Surrogate-model predictions

{"formula": "alpha-GaN", "case": "Li–F defect pair (Li_i–F_N)", "xc": "ML-DFT-HSE06", "remark": "shallow levels aren't counted", "E_CBM - E(1+/3+) [eV]": 1.24}